RuW on top of amorphous Al2O3; ML-r2SCAN meta-GGA (remark: a learned potential made the glass); unrelaxed work of separation 2.03 J/m²